Machine-learning estimates for real and hypothetical materials (not calculations):

crystal  method  predicted bandgap of the second layer [eV]
In0.875Ga0.125As0.375P0.625/In0.3125Al0.125Ga0.5625As on GaAs(001)  ML-HSE06 + SOC  1.10
HgZnS (31.25% Hg)/InAlP (50% In) heterojunction, coherently strained to (110)-oriented Ge  ML-HSE06 + SOC  2.13
InGaSb (50% In)/MgS$_{0.1875}$Se$_{0.3125}$Te$_{0.5}$ heterojunction, coherently strained to (001)-oriented In$_{0.25}$Al$_{0.75}$Sb  ML-HSE06 + SOC  2.74
InGaAs (81.25% In)/ZnMgSe (50% Zn) heterojunction, coherently strained to (001)-oriented InP  ML-HSE06 + SOC  2.72
AlGaAs (6.25% Al)/InAlAs (87.5% In) heterojunction, coherently strained to (001)-oriented Zn$_{0.125}$Cd$_{0.875}$Se  ML-HSE06 + SOC  0.568
GaN/Mg$_{0.1875}$Cd$_{0.25}$Zn$_{0.5625}$O heterojunction, coherently strained to (0001)-oriented GaN  ML-HSE06 + SOC  2.33
Al$_{0.6875}$Ga$_{0.3125}$As$_{0.3125}$Sb$_{0.6875}$/In$_{0.5}$Ga$_{0.5}$As$_{0.5}$Sb$_{0.5}$ heterojunction, coherently strained to (001)-oriented In$_{0.3125}$Ga$_{0.6875}$Sb  ML-HSE06 + SOC  0.201
GaAsSb (62.5% Sb)/InGaAs (68.75% In) heterojunction, coherently strained to (001)-oriented InP  ML-HSE06 + SOC  0.475
Ge/InGaAs (12.5% In) heterojunction, coherently strained to (001)-oriented GaAs$_{0.5}$Sb$_{0.5}$  ML-HSE06 + SOC  0.637
In$_{0.5}$Ga$_{0.5}$As$_{0.0625}$Sb$_{0.9375}$/AlAsSb (87.5% Sb) heterojunction, coherently strained to (001)-oriented InP  ML-HSE06 + SOC  1.20
InAlAs (68.75% In)/InAsP (87.5% P) heterojunction, coherently strained to (110)-oriented InP  ML-HSE06 + SOC  1.25
AlAsP (43.75% P)/SiGe (87.5% Ge) heterojunction, coherently strained to (001)-oriented GaAs  ML-HSE06 + SOC  0.82
InGaAs (31.25% In)/GaAs$_{0.0625}$P$_{0.75}$Sb$_{0.1875}$ heterojunction, coherently strained to (001)-oriented Ge  ML-HSE06 + SOC  1.42
Al$_{0.0625}$Ga$_{0.9375}$As$_{0.5}$Sb$_{0.5}$/InAlAs (6.25% In) heterojunction, coherently strained to (110)-oriented GaSb  ML-HSE06 + SOC  1.02
Al0.0625Ga0.9375As0.0625Sb0.9375/In0.1875Al0.3125Ga0.5Sb on InP(001)  ML-HSE06 + SOC  0.76
SiGe (46.875% Ge)/GaAsSb (18.75% Sb) heterojunction, coherently strained to (001)-oriented Si$_{0.3125}$Ge$_{0.6875}$  ML-HSE06 + SOC  0.95
AlAs/In0.1875Ga0.8125P on GaP(001)  ML-HSE06 + SOC  2.07
AlAs0.75Sb0.25/GaAs0.1875P0.4375Sb0.375 on AlP(110)  ML-HSE06 + SOC  0.82
Zn$_{0.625}$Cd$_{0.375}$Se$_{0.875}$Te$_{0.125}$/InP heterojunction, coherently strained to (110)-oriented InP  ML-HSE06 + SOC  1.38
MgS0.875Te0.125/Al0.75Ga0.25As on Zn0.875Cd0.125Se(001)  ML-HSE06 + SOC  2.00
In$_{0.3125}$Al$_{0.5625}$Ga$_{0.125}$P/In$_{0.125}$Al$_{0.875}$P$_{0.1875}$Sb$_{0.8125}$ heterojunction, coherently strained to (001)-oriented InAs  ML-HSE06 + SOC  1.32
In$_{0.6875}$Ga$_{0.3125}$As$_{0.375}$P$_{0.625}$/GaAsSb (31.25% Sb) heterojunction, coherently strained to (001)-oriented InP  ML-HSE06 + SOC  0.608
In0.25Al0.25Ga0.5Sb/Al0.0625Ga0.9375As0.4375Sb0.5625 on GaSb(001)  ML-HSE06 + SOC  0.371
ZnMgSe (43.75% Zn)/In$_{0.25}$Al$_{0.75}$As$_{0.8125}$Sb$_{0.1875}$ heterojunction, coherently strained to (001)-oriented InP  ML-HSE06 + SOC  1.68